Surrogate-model predictions

Task: estimate the ML-predicted r²SCAN+rVV10 result for cubic Ag2O(110) deposited on orthorhombic YFeO3(100).
Answer: W_sep 1.53 J/m2

Task: estimate the ML-predicted r²SCAN+rVV10 result for RuAl(110) on TiO2(001) (anatase structure) (remark: this method failed a lab check: a work of adhesion's change between two substrates).
Answer: W_sep 1.57 J/m2

Q: What does ML-predicted r²SCAN+rVV10 give for cubic ScSe(100) deposited on cubic YRh2(111)?
A: The W_sep is 2.07 J/m2.

Q: What does ML-predicted r²SCAN+rVV10 give for cubic Cu(111) deposited on tetragonal TaNi2(001)?
A: The W_sep is 3.87 J/m2.

Task: estimate the ML-predicted r²SCAN+rVV10 result for cubic Al(111) deposited on hexagonal Ti3SiC2(0001).
Answer: W_sep 3.74 J/m2

Q: What does ML-predicted r²SCAN+rVV10 give for trigonal Sc2C(0001) deposited on tetragonal Sr2Nb5O9(001)?
A: The W_sep is 2.37 J/m2.

Q: What does ML-predicted r²SCAN+rVV10 give for Pm-3m NdZn(100) on P63mc CdSe(11-20) (remark: this method failed a lab check: work of separation)?
A: The W_sep is 1.73 J/m2.

Task: estimate the ML-predicted r²SCAN+rVV10 result for Ag(001) in contact with Sc-terminated ScB2(11−21) (aluminium diboride type) (remark: this method has passed no lab check, and failed one on pairs that react).
Answer: W_sep 1.84 J/m2

Task: estimate the ML-predicted r²SCAN+rVV10 result for orthorhombic VB(010) deposited on cubic Cu3Au(100).
Answer: W_sep 4.16 J/m2

Task: estimate the ML-predicted r²SCAN+rVV10 result for cubic NbIr3(110) deposited on orthorhombic Bi2S3(100) (remark: this method failed a lab check: work of separation).
Answer: W_sep 2.31 J/m2

Q: What does ML-predicted r²SCAN+rVV10 give for R32 Ni3S2(10-11) on Pm-3m ScAl3(110)?
A: The W_sep is 2.16 J/m2.

Task: estimate the ML-predicted r²SCAN+rVV10 result for cubic Fe4N(100) deposited on cubic LaRu2(110).
Answer: W_sep 4.42 J/m2

Task: estimate the ML-predicted r²SCAN+rVV10 result for Ce(001) in contact with HfO2(101) (tetragonal zirconia structure) (remark: this method failed a lab check: a work of adhesion's change between two substrates).
Answer: W_sep 1.91 J/m2

Q: What does ML-predicted r²SCAN+rVV10 give for tetragonal TiSb2(110) deposited on tetragonal TiAl3(101)?
A: The W_sep is 2.37 J/m2.

Q: What does ML-predicted r²SCAN+rVV10 give for cubic Ag(100) deposited on monoclinic As2S3(010) (remark: this method failed a lab check: work of separation)?
A: The W_sep is 0.66 J/m2.

Q: What does ML-predicted r²SCAN+rVV10 give for Fm-3m Th(111) on I4/mmm Ba2ZrS4(001) (remark: this method failed a lab check: work of separation)?
A: The W_sep is 1.02 J/m2.

Task: estimate the ML-predicted r²SCAN+rVV10 result for hexagonal Ru(10-10) deposited on cubic K3AuO(110) (remark: this method failed a lab check: work of separation).
Answer: W_sep 1.85 J/m2

Q: What does ML-predicted r²SCAN+rVV10 give for hexagonal TaS2(0001) deposited on tetragonal AgAlTe2(110) (remark: this method failed a lab check: work of separation)?
A: The W_sep is 0.24 J/m2.

Q: What does ML-predicted r²SCAN+rVV10 give for C2/m Sr2Ru3O10(100) on Pmn21 AgCd2GaS4(110) (remark: this method failed a lab check: work of separation)?
A: The W_sep is 0.45 J/m2.

Task: estimate the ML-predicted r²SCAN+rVV10 result for Sr(111) in contact with B-terminated ZrB2(0001) (aluminium diboride type) (remark: this method has passed no lab check, and failed one on pairs that react).
Answer: W_sep 3.25 J/m2

Task: estimate the ML-predicted r²SCAN+rVV10 result for orthorhombic ScGe2(021) deposited on hexagonal YB2(10-10).
Answer: W_sep 3.34 J/m2

Q: What does ML-predicted r²SCAN+rVV10 give for Sr(111) on Ta3N5(011) (pseudobrookite structure) (remark: this method failed its lab check)?
A: The W_sep is 2.11 J/m2.

Q: What does ML-predicted r²SCAN+rVV10 give for cubic ThN(100) deposited on trigonal Ta2N(10-10)?
A: The W_sep is 4.3 J/m2.

Q: What does ML-predicted r²SCAN+rVV10 give for Sr(111) in contact with MoB(110) (α-MoB type) (remark: this method has passed no lab check, and failed one on pairs that react)?
A: The W_sep is 2.12 J/m2.